Predictions of a model fitted to DFT for possibly hypothetical materials (not simulated directly).

A (210)-oriented surface of BaBiO(AlO3) [Pnma] (from the bulk band edges) was studied in ML-hybrid DFT (HSE06), where its ionisation energy equals 6.7 eV.
AcCdGa3 [I-4m2] was studied in ML-DFT (r2SCAN), where its shear modulus equals 38 GPa.
Within ML-DFT (r2SCAN), a neutral Ga vacancy in Ni4Ga3Ge3O12I [P-43n] (Ga-rich conditions) is found to have an E_f of 6.4 eV.
Within ML-r2SCAN with hybrid band edges, gallium nitride with a Zn0.7Sc0.3O1.15 overlayer (remark: a learned potential made the glass; this method failed a lab check) is found to have an electron barrier from GaN into Zn0.7Sc0.3O1.15 of 0.1 eV.
Within ML-DFT (r2SCAN), HfCoO4 [P2_12_12_1] (remark: without LO-TO splitting) is found to have a maximum zone-center phonon frequency (no LO-TO splitting) of 757 cm-1.
RbBiHgTe3(001) [Cmcm] was studied in ML-r2SCAN+rVV10, where its surface energy γ equals 0.3 J m-2.
Within an ML model of a dielectric-dependent hybrid + spin-orbit coupling, β-Al0.25In0.25Ga1.5O3/β-Al1.25In0.5Ga0.25O3 on β-Al1.5In0.5O3(001) (remark: this method failed a lab check) is found to have a hole barrier from β-Al0.25In0.25Ga1.5O3 into β-Al1.25In0.5Ga0.25O3 of 0.1 eV.
amorphous Ta34La24Ti21Ga21 oxide was studied in ML-r2SCAN+rVV10 (remark: a learned potential made the glass), where its E equals 94 GPa.
Within ML-DFT (r2SCAN), Sc3HfZn8 [P3m1] is found to have a bulk modulus of 99 GPa.
gallium-germanium-selenium glass (22 at.% Ga, 45 at.% Ge and 33 at.% Se) was studied in ML-DFT (r2SCAN) (remark: a learned potential made the glass), where its dielectric constant κ (static) equals 18.
KBa2Pt(0001) [P6_3/mmc] was studied in ML-DFT (r2SCAN), where its work function φ equals 2.3 eV.
Within ML-hybrid DFT (HSE06), a Tl-on-Bi substitution in BiSbO4 [C2/c] (remark: further charges may be stable) is found to have a transition level ε(-1/0) measured from the VBM of 1.6 eV.